# Properties predicted by machine learning for known or invented materials

Calculations on SrBi2O4 (#12) with ML-r2SCAN+rVV10 yield an estimated band gap volume deformation potential of 1.33 eV. With ML-r2SCAN+rVV10, we obtain for MoAs2O6Cl2 (#164) an estimated band gap volume deformation potential of 0.60 eV. Calculations on TiTaGaO6 (C2221) with ML-r²SCAN yield an estimated band gap volume deformation potential of -2.01 eV. With ML-r²SCAN, we obtain for SnN2O6 (#14) an estimated band gap volume deformation potential of 0.75 eV. With ML-r2SCAN+rVV10, we obtain for TiP2O6Br2 (#164) an estimated band gap volume deformation potential of 0.11 eV. Calculations on ZrHfSe4O12 (#205) with ML-r²SCAN yield an estimated band gap volume deformation potential of -1.04 eV. With ML-r2SCAN+U, we obtain for CoLiSiO4 (#74) an estimated band gap volume deformation potential of -2.76 eV. With ML-r2SCAN+rVV10, we obtain for Ba9Sb3Te4Mo2Rh3 (#148) an estimated band gap volume deformation potential of 0.51 eV. Calculations on Zn2SiO4 (Imma) with ML-r²SCAN yield an estimated band gap volume deformation potential of -5.21 eV. Calculations on Sc4CoZnO8 (#160) with ML-r2SCAN+U yield an estimated band gap volume deformation potential of 1.31 eV. Calculations on ZrCr2La2PbO9 (#65) with ML-r2SCAN+U yield an estimated band gap volume deformation potential of 1.13 eV. Calculations on In2SSe (P-6m2) with ML-r2SCAN+rVV10 yield an estimated band gap volume deformation potential of 0.55 eV. Calculations on GaRh3F6 (#225) with ML-r²SCAN yield an estimated band gap volume deformation potential of -0.07 eV. With ML-r²SCAN, we obtain for Zn3Mg11ThS16 (#215) an estimated band gap volume deformation potential of -1.47 eV. With ML-r2SCAN+U, we obtain for AlGaNiRuO6 (C2/c) an estimated band gap volume deformation potential of 0.78 eV. With ML-r2SCAN+rVV10, we obtain for Ge11H14V2Te2 (#15) an estimated band gap volume deformation potential of 0.87 eV. With ML-r2SCAN+U, we obtain for Mo2FeLiS8 (#2) an estimated band gap volume deformation potential of 1.05 eV. With ML-r2SCAN+rVV10, we obtain for RbHo2Ag3Te5 (Cmcm) (remark: 4f levels left out) an estimated band gap volume deformation potential of 2.66 eV. With ML-r2SCAN+rVV10, we obtain for Sr3Ba3Sb2P4 (#189) an estimated band gap volume deformation potential of 0.15 eV. With ML-r2SCAN+rVV10, we obtain for Mn8H10CdCl2O4 (#7) an estimated band gap volume deformation potential of 0.87 eV. Calculations on Bi2MoO10Te2 (#15) with ML-r²SCAN yield an estimated band gap volume deformation potential of 4.16 eV. With ML-r²SCAN, we obtain for Hf7Ra2O16 (#148) an estimated band gap volume deformation potential of -3.10 eV. With ML-r²SCAN, we obtain for Ca6ZrO8 (Fm-3m) an estimated band gap volume deformation potential of -0.48 eV. With ML-r²SCAN, we obtain for W2YKO8 (#164) an estimated band gap volume deformation potential of 0.03 eV.